Surrogate-model predictions

ML-HSE06 run on zinc-blende GaSb, Ge_Ga-V_Ga pair (remark: shallow levels aren't counted) finished: transition level above valence band (-1/-2) = 0.21 eV
estimated HSE06 run on monoclinic HfO2 (P21/c), nearest-neighbor pair of a Sn_Hf substitution and a C_Hf substitution finished: binding energy (positive if they attract) (Fermi level at mid-gap) = 0.41 eV
ML-HSE06 run on diamond, one Bi atom in place of a host C atom and B occupying one C site side by side (remark: shallow levels aren't counted) finished: (0/-1) level measured from the valence band maximum = 4.75 eV
ML-estimated HSE06 run on monoclinic ZrO2 (P21/c), nearest-neighbor pair of a Co atom at an interstitial site and Si on the Zr site (remark: shallow levels aren't counted) finished: transition level above valence band (0/-1) = 4.52 eV
ML-predicted HSE06 run on β-Ga2O3, Mo at a site normally held by Ga immediately neighbouring one Mg atom in place of a host Ga atom (remark: shallow levels aren't counted) finished: CBM-referenced depth of ε(+2/+1) = 2.45 eV
estimated HSE06 run on CaF2 (Fm-3m), B_Ca-C_F complex finished: binding energy evaluated at the conduction band's bottom = 1.12 eV
surrogate HSE06 run on α-quartz SiO2 (P3221), P_Si-Na_i complex finished: binding energy at E_F = mid-gap = -1.29 eV
ML-estimated HSE06 run on zinc-blende InP, V_P-F_i pair (remark: shallow levels aren't counted) finished: position of the +2/0 level above the VBM = 0.43 eV
ML-estimated HSE06 run on diamond cubic Si (Fd-3m), Ag_Si substitutional defect in the first coordination shell of C at a site normally held by Si finished: neutral-state association energy = 0.77 eV
surrogate HSE06 run on zinc-blende AlAs, Ga on the As sublattice and one Sn atom in place of a host Al atom on neighbouring sites finished: association energy for Ga_As(0) + Sn_Al(+1) → Ga_As–Sn_Al(+1) = 0.44 eV
ML-HSE06 run on Y2O3 (Ia-3), Te migration by the interstitial mechanism, bixbyite, charge +4 finished: migration barrier = 2.19 eV
ML-HSE06 run on c-In2O3, nearest-neighbor pair of a strontium atom occupying an indium site and a Sb_In substitution (remark: shallow levels aren't counted) finished: CBM-referenced depth of ε(+2/+1) = 2.51 eV
ML-HSE06 run on alpha-GaN, Br on N's site next to P on N's site finished: association energy for Br_N(+2) + P_N(0) → Br_N–P_N(+2) = 0.02 eV
ML-HSE06 run on MgO, -1 state of Re substituting Mg and migrating via a Mg vacancy, rock-salt finished: kinetic barrier to long-range diffusion = 3.02 eV
surrogate HSE06 run on theta-Al2O3, complex of Ga substituting for O and a S_O substitution (remark: shallow levels aren't counted) finished: transition level above valence band (0/-1) = 3.99 eV
ML-HSE06 run on BAs (F-43m), interstitial zirconium diffusion, zinc-blende, charge +2 finished: activation energy for migration = 2.53 eV
surrogate r2SCAN run on BeO (P63mc), migration of interstitial platinum, wurtzite, charge +2 finished: activation energy for migration = 1.54 eV
ML-predicted HSE06 run on Si2N2O (Cmc21), interstitial Ga atom [+3], orthorhombic finished: diffusion barrier = 0.77 eV
ML-HSE06 run on CuAu-type In0.5Ga0.5As, pair made of a sulfur dopant on an arsenic site and vanadium in an interstitial position, ordered alloy finished: E_bind (n-type limit, E_F = E_c, positive means attraction) = 0.12 eV
surrogate HSE06 run on zinc-blende GaP (F-43m), F on P's site next to a vacancy of P finished: binding energy (positive if they attract) (F_P(+1) + v_P(-1) → F_P–v_P(0)) = 1.31 eV
surrogate r2SCAN run on WSe2 (P63/mmc), migration of interstitial P, bulk 2H, charge -1 finished: kinetic barrier to long-range diffusion = 1.12 eV
ML-predicted HSE06 run on crystalline InGaZnO4, with Ga and Zn ordered in rows, complex of an interstitial Li atom and Ba on the Ga sublattice at nearest-neighbour separation finished: binding energy (positive if they attract) (Ba_Ga(-1) + Li_i(+1) → Ba_Ga–Li_i(0)) = 0.61 eV
estimated HSE06 run on rutile TiO2, single B atom replacing Ti and the P_Ti substitutional defect side by side (remark: shallow levels aren't counted) finished: 0/-2 ionization level above the VBM = 3.06 eV
ML-HSE06 run on 4H-SiC, B_C-Te_Si complex (remark: shallow levels aren't counted) finished: thermodynamic charge transition level (+1/-1) from the valence band = 2.85 eV